Task: estimate the ML-TASK result for Cs6K3GaSb4 in #194.
Answer: predicted energy gap 1.69 eV

Q: What does ML-r²SCAN give for the (100) surface plane of Mg3Mn4GaCoPt17 in #65?
A: The γ_surf is 1.92 J/m².

Task: estimate the ML-r²SCAN result for amorphous SiO2/HfO2 with a mixed-oxide dipole layer (75% Ni, 25% Ga) (remark: a learned potential made the glass; this method failed a lab check; the HfO2 is largely crystalline).
Answer: threshold voltage shift ΔVth -0.237 V

Task: estimate the ML-HSE06, on the structure from r²SCAN+U+rVV10 result for Pr2W4Se15 in #198.
Answer: electronic dielectric constant 7.55

Q: What does ML-HSE give for LaSc2Si2SbAu3 in #146?
A: The predicted energy gap is 0.08 eV.

Task: estimate the ML-r²SCAN result for TcCo2In8 in #65.
Answer: plasma frequency 2.59 eV

Task: estimate the ML-r²SCAN+rVV10 with HSE06 band edges result for Ga(010) on WO3(−101) (monoclinic tungsten trioxide structure).
Answer: electron injection barrier -0.12 eV

Q: What does ML-r²SCAN+rVV10 give for Pm-3m TaIr3(100) on Imma BaAg2(121) (remark: this method failed a lab check)?
A: The interfacial work of separation is 2.64 J/m².

Task: estimate the ML-r²SCAN result for amorphous Sb48Y43Mg9 oxide (remark: a learned potential made the glass).
Answer: predicted band gap including tail states 3.19 eV

Task: estimate the ML-r²SCAN+rVV10 with HSE06 band edges result for the GeSe(001)/Y2SiO5(20-1) heterojunction.
Answer: valence band offset ΔEv (positive if lower in Y2SiO5) 3.38 eV

Task: estimate the ML-r²SCAN result for a-Ir0.63Fe0.2W0.17 (remark: a learned potential made the glass; the modulus is about 15% above a fully relaxed glass's).
Answer: Young's modulus of elasticity 184 GPa

Q: What does ML-HSE06 with spin–orbit coupling give for the junction between In0.0625Ga0.9375Sb and GaAs0.6875Sb0.3125 on GaSb(110) (remark: this method failed a lab check)?
A: The valence band offset ΔEv (positive if lower in GaAs0.6875Sb0.3125) is 0.18 eV.

Q: What does ML-r²SCAN+rVV10 give for melt-quenched amorphous germanium lithium oxynitride (Ge0.52Li0.48O0.915N0.243) (remark: a learned potential made the glass)?
A: The Young's modulus of elasticity is 84 GPa.

Q: What does ML-r²SCAN on a learned potential's paths give for Mg vacancy diffusion in Ca3Mg9Mn4O16 in #6 (ion charge: 2, path: the easiest)?
A: The activation energy for migration is 1.68 eV.

Task: estimate the ML-r²SCAN result for CaMgNH in Pmmn (temperature: 300).
Answer: direction-averaged phonon thermal conductivity of the isotopically pure crystal at 300 K from the Boltzmann transport equation with r2SCAN 9.6 W m⁻¹ K⁻¹

Q: What does ML-r²SCAN give for Sr2Ca2Mn6In4O3 in #139?
A: The K0 is 64 GPa.